crystal, space group, system, method, specific surface energy [J m-2]
TiCo3, I4/mmm, (103) surface, ML-DFT (r2SCAN), 2.5
Fe5Al2Si(110), #139, -, ML-DFT (r2SCAN), 2.0
TaV5Pt2, P-4m2, (113) surface, ML-DFT (r2SCAN), 2.8
Ba9As2Se6(100), #12, -, ML-DFT (r2SCAN), 0.4
Ba2Zn3S6(S2), I-42m, (110) surface, ML-DFT (r2SCAN), 0.4
Ti6ZnBi2(10-10), #189, -, ML-DFT (r2SCAN), 1.3
U2N2Te, I4/mmm, (100) surface, ML-r2SCAN+rVV10, 1.2
CaHgI4(110), #65, -, ML-DFT (r2SCAN), 0.1
Mg4CrZn3, P4/mmm, (104) surface, ML-DFT (r2SCAN), 0.9
Ac2O2Te(105), #139, -, ML-r2SCAN+rVV10, 0.9
LaTa2Ti2Bi4N, P1, (11-1) surface, ML-r2SCAN+rVV10, 1.0
MnAlV9Ni13(010), #21, -, ML-DFT (r2SCAN), 2.4
Gd2CoAl4Sn2, I4/mmm, (114) surface, ML-DFT (r2SCAN), 1.1
Ge5InAl9O20(122), #82, -, ML-r2SCAN+rVV10, 1.1
LaNbFe4(111), #216, -, ML-DFT (r2SCAN), 1.5
ThRu4As10P2(010), #44, -, ML-DFT (r2SCAN), 1.2